Learned estimates of DFT results for materials that may not exist (not first-principles results)

With ML-DFT-r2SCAN, we obtain for cubic P4 Sn3 (space group No. 215) a phonon free energy Fph(200 K) of 16.5 meV/atom.